Properties predicted by machine learning (not first-principles results).

With ML-r²SCAN, we obtain for an amorphous SiO2–HfO2 dielectric stack incorporating a layer of B–Ho–O with cation fractions of 50% B and 50% Ho (remark: a learned potential made the glass; this method failed a lab check; the HfO2 is largely crystalline) a threshold voltage shift of -0.237 V.
Calculations on amorphous SiO2/HfO2 with an oxide layer of 50% Lu and 50% Yb with ML-r²SCAN (remark: a learned potential made the glass; this method failed a lab check; the HfO2 is largely crystalline) yield a threshold voltage shift of -0.262 V.